# A fitted model's guesses for known or invented materials

Formula; Symmetry; System; Theory; Remark; Result
Pt3Te4 deposited on SiGe(110); -; -; ML-r2SCAN; -; interfacial energy 0.2 J/m2
YS2; Pnma; S vacancy; ML-HSE06; further charges may be stable; (0/+1) donor level above the valence band 0.3 eV